Machine-learning estimates, not calculations

## P6_3/mmc Hf3Al3C5(0001)/P4mm BaTiO3(100) stack
ML-estimated r2SCAN+rVV10 results
remark: this method failed a lab check: work of separation
work per unit area to separate the interface into two free surfaces: 2.75 J m⁻²

## I4_1md NbP(001)/Fm-3m Mg2Sn(110) stack
ML-estimated r2SCAN+rVV10 results
remark: this method failed a lab check: work of separation
work per unit area to separate the interface into two free surfaces: 2.53 J m⁻²

## Fd-3m LiZn(111) on P63/m Sr3GaN3(0001)
ML-estimated r2SCAN+rVV10 results
remark: this method failed a lab check: work of separation
work per unit area to separate the interface into two free surfaces: 1.5 J m⁻²

## Cmcm Nb2B3(010)/I4/mmm SnF4(001) stack
ML-estimated r2SCAN+rVV10 results
remark: this method failed a lab check: work of separation
work per unit area to separate the interface into two free surfaces: 2.66 J m⁻²